compound  space group  theory  hole mass [m0]
ordered Sr0.5Ca0.5Li4SbN  R-3m, #166  ML-r²SCAN  0.44
Au2LuS4Y  P2_1/c, #14  ML-r²SCAN+rVV10  0.78